{"compound": "BaSb₂Sc₂", "space_group": "I4/mmm, tetragonal", "method": "ML-DFT-r2SCAN", "predicted band gap [eV]": 0.00}
{"compound": "Sc₄SnTaTi₂V₆", "space_group": "C2/c, monoclinic", "method": "ML-DFT-r2SCAN", "predicted band gap [eV]": 0.00}
{"compound": "Na₂P₂Ti", "space_group": "Ibam, orthorhombic", "method": "ML-DFT-r2SCAN", "predicted band gap [eV]": 0.59}
{"compound": "Na2PuO2Cl4", "space_group": "C2/m", "method": "ML-DFT-r2SCAN", "predicted band gap [eV]": 1.32}